Provenance: each value below was estimated by a machine-learned model emulating the named method, and none was calculated or measured. Some random noise has been added.

[ML-estimated DFT-r2SCAN] The work of separation after relaxation for the Sn(100)/PtSi(210) interface after the addition of H at 12.9 atoms per nm² (remark: not checked against measurements) is about 0.2 J m-2.
ML-estimated DFT-r2SCAN | a substitutional Sn atom located at the Ge(001)/Ni3Si boundary (remark: an idealized interface) | interface segregation energy (referenced to the dopant inside the semiconductor, negative if the best interface site attracts it) | -0.5 eV
If you need the relaxed work of separation (cost per unit area of detaching the film, with the impurity on the more favourable face) for the TiN(001)-on-V2C(110) interface carrying an amount of H equivalent to 0.62 ML (remark: not checked against measurements), ML-estimated DFT-r2SCAN gives about 0.8 J m-2.
Turning to the Mn_i defect at the plane of contact between Y5Ge3 and Si(111) (remark: an idealized interface), the ML-estimated DFT-r2SCAN interface segregation energy amounts to -2.1 eV.
Here the binding energy (positive = bound) for neutral pair from neutral constituents for the complex formed by a Br-for-O substitution and a Ca-for-Be substitution in wurtzite beryllium monoxide (P6₃mc) is given by ML-estimated DFT-HSE06 as 0.3 eV.
When an interstitial Mn atom at the junction of VH2 (relaxed from COD 1538936) and Si(001) (remark: an idealized interface) is treated with ML-estimated DFT-r2SCAN, the interfacial segregation energy is about -2.9 eV.
With exchange and correlation described by ML-estimated DFT-r2SCAN, the bulk-to-interface segregation energy for one Ag atom in an interstitial position in the interfacial region of Nb3Pt (relaxed from COD 1538015)/Si(001) (remark: an idealized interface) is -1.6 eV.
The ML-estimated DFT-r2SCAN result for the work of separation (relaxed, with the impurity staying on whichever surface gives the lower energy) of the Zn(0001)/rutile-structured TiO2(110) stack with S at 5.2 atoms per nm² between the layers (remark: not checked against measurements) is 0.6 J m-2.
Result for the B interstitial trapped by the B4V cluster in diamond-cubic germanium, ML-estimated DFT-HSE06 level, interstitial trapping energy (energy before capture minus energy after, neutral charge states throughout): 3.6 eV.
